ML-r2SCAN meta-GGA predicts that Y4SbPS2 (space group P3) has an imaginary dielectric function ε_2 (interband only) at 2 eV of 4.6.
ML-r2SCAN meta-GGA gives La2Ta3Mn (space group #156) an imaginary dielectric function ε_2 (interband only) at 2 eV of 26.